Machine-learning estimates, not calculations

crystal & functional & remark & ideal work of separation (W$_{sep}$) [J/m^2] \\
\hline
P63/mmc Ru(10-11) on Pm-3m TiIr3(111) & ML-predicted r2SCAN+rVV10 & - & 5.84 \\
Im-3m Nb(111) on Pm-3m LaMg(110) & ML-predicted r2SCAN+rVV10 & - & 2.61 \\
orthorhombic Fe$_3$Al$_2$Si$_4$ (001)/orthorhombic CaBr$_2$ (100) junction & ML-predicted r2SCAN+rVV10 & this method failed a lab check: work of separation & 0.54 \\
tetragonal CuGaSe$_2$ (101)/tetragonal AgGaS$_2$ (101) junction & ML-predicted r2SCAN+rVV10 & - & 1.41 \\
orthorhombic Fe$_3$C (010)/orthorhombic AlGaN$_2$ (010) [wurtzite (10-10)] junction & ML-predicted r2SCAN+rVV10 & this method failed a lab check: work of separation & 2.81 \\
D03-ordered Fe$_3$Al (111)/hexagonal Zr$_5$Al$_3$C (0001) junction & ML-predicted r2SCAN+rVV10 & - & 3.53 \\
Fm-3m LiBr(100) on R-3m Bi2Te3(0001) & ML-predicted r2SCAN+rVV10 & - & 0.23 \\
MgCu2-type ZrW$_2$ (110)/D03 LaMg$_3$ (100) junction & ML-predicted r2SCAN+rVV10 & - & 3.09 \\
Fm-3m Pt(100) on Fm-3m Ag(100) & ML-predicted r2SCAN+rVV10 & - & 3.73 \\
CuAu-type NbIr (101)/tetragonal CuAu (101) junction & ML-predicted r2SCAN+rVV10 & - & 3.2 \\
hexagonal Ru (10$\bar{1}$0)/rhombohedral KErTe$_2$ (0001) junction & ML-predicted r2SCAN+rVV10 & this method failed a lab check: work of separation & 0.54 \\
hexagonal Mg (0001)/L12 ScRh$_3$ (110) junction & ML-predicted r2SCAN+rVV10 & - & 3.29 \\